Machine-learning estimates, not calculations

* I41/a HfGeO4(112) on R-3m RbLuSe2(0001): ML-estimated r²SCAN+rVV10 work of separation 0.55 J/m²
* P6$_3$/mmc Ti$_3$AlC$_2$(0001)/R$\bar{3}$ CaSnO$_3$(0001): ML-estimated r²SCAN+rVV10 (remark: this method failed a lab check: work of separation) work of separation 2.9 J/m²